Q: What does ML-r²SCAN with HSE06's shift give for amorphous Ni52Al24Ba13Hf11 oxynitride with 47% N (remark: a learned potential made the glass; this method failed a lab check)?
A: The predicted band gap energy by the Tauc method is 3.0 eV.

Task: estimate the ML-r²SCAN with HSE06's shift result for melt-quenched amorphous Ga8Ge6Se86 (at.%) (remark: a learned potential made the glass; this method failed a lab check).
Answer: predicted band gap energy by the Tauc method 1.5 eV

Q: What does ML-r²SCAN with HSE06's shift give for melt-quenched amorphous Ta2O5–La2O3–Li2O (56 mol% Ta2O5, 22 mol% La2O3, 22 mol% Li2O) (remark: a learned potential made the glass; this method failed a lab check)?
A: The predicted band gap energy by the Tauc method is 4.9 eV.

Q: What does ML-r²SCAN with HSE06's shift give for amorphous As81Al12P7 oxide (remark: a learned potential made the glass; this method failed a lab check)?
A: The predicted band gap energy by the Tauc method is 4.6 eV.

Task: estimate the ML-r²SCAN with HSE06's shift result for melt-quenched amorphous HfO2–Y2O3–Al2O3 (71 mol% HfO2, 16.8 mol% Y2O3, 12.3 mol% Al2O3) (remark: a learned potential made the glass; this method failed a lab check).
Answer: predicted band gap energy by the Tauc method 5.6 eV

Task: estimate the ML-r²SCAN with HSE06's shift result for melt-quenched amorphous B0.68Al0.32O0.61N0.59 (remark: a learned potential made the glass; this method failed a lab check).
Answer: predicted band gap energy by the Tauc method 4.9 eV

Q: What does ML-r²SCAN with HSE06's shift give for amorphous Hf64Sc21Lu15 oxide (remark: a learned potential made the glass; this method failed a lab check)?
A: The predicted band gap energy by the Tauc method is 5.5 eV.

Task: estimate the ML-r²SCAN with HSE06's shift result for melt-quenched amorphous Al2O3–TiO2–Ta2O5–ZrO2 (62.4 mol% Al2O3, 22.2 mol% TiO2, 8.5 mol% Ta2O5, 6.8 mol% ZrO2) (remark: a learned potential made the glass; this method failed a lab check).
Answer: predicted band gap energy by the Tauc method 4.4 eV

Task: estimate the ML-r²SCAN with HSE06's shift result for melt-quenched amorphous Al2O3–MgO–La2O3 (46.9 mol% Al2O3, 46.2 mol% MgO, 6.9 mol% La2O3) (remark: a learned potential made the glass; this method failed a lab check).
Answer: predicted band gap energy by the Tauc method 5.8 eV

Q: What does ML-r²SCAN with HSE06's shift give for melt-quenched amorphous Ge18Sb44Te38 (at.%) (remark: a learned potential made the glass; this method failed a lab check)?
A: The predicted band gap energy by the Tauc method is 0.3 eV.

Task: estimate the ML-r²SCAN with HSE06's shift result for amorphous Zr44Sn17Se39 (remark: a learned potential made the glass; this method failed a lab check).
Answer: predicted band gap energy by the Tauc method 1.9 eV

Task: estimate the ML-r²SCAN with HSE06's shift result for melt-quenched amorphous HfO2-TiO2 (molar ratio 69:31) (remark: a learned potential made the glass; this method failed a lab check).
Answer: predicted band gap energy by the Tauc method 4.3 eV

Task: estimate the ML-r²SCAN with HSE06's shift result for melt-quenched amorphous Si0.68Al0.32O0.52N0.88 (remark: a learned potential made the glass; this method failed a lab check).
Answer: predicted band gap energy by the Tauc method 4.9 eV

Task: estimate the ML-r²SCAN with HSE06's shift result for amorphous Y79Al21 oxide (remark: a learned potential made the glass; this method failed a lab check).
Answer: predicted band gap energy by the Tauc method 5.4 eV

Q: What does ML-r²SCAN with HSE06's shift give for melt-quenched amorphous Ge32Te49S19 (at.%) (remark: a learned potential made the glass; this method failed a lab check)?
A: The predicted band gap energy by the Tauc method is 0.7 eV.

Q: What does ML-r²SCAN with HSE06's shift give for amorphous Hf83Sc17 oxide (remark: a learned potential made the glass; this method failed a lab check)?
A: The predicted band gap energy by the Tauc method is 5.5 eV.